{"compound": "SiPCl", "space_group": "P3m1, trigonal", "method": "ML-r2SCAN", "incompressibility [GPa]": 20}
{"compound": "TmAgBi2", "space_group": "P4/nmm", "method": "ML-r2SCAN+rVV10", "incompressibility [GPa]": 68}